These calculated values have been blurred a little, so none is exact

Formula, Case, Method, Remark, Result
β-Si3N4, first-neighbour pair formed by O occupying one N site and an extra H atom between lattice sites, approximate HSE06, the host may rearrange around O_N–H_i(0), transition level above valence band (+2/0) 1.38 eV
rock-salt ZrN, interstitial H atom, approximate r2SCAN, -, long-range migration barrier (in all three dimensions) 1.72 eV
polar orthorhombic HfO2, W_Hf–V_Hf complex with charge -2, approximate r2SCAN, -, long-range migration barrier (along [1 0 0]) 2.88 eV
sapphire (Al2O3), Ca on Al's site next to a vacancy of O, approximate HSE06, -, E(+2/+1) − E_VBM 0.07 eV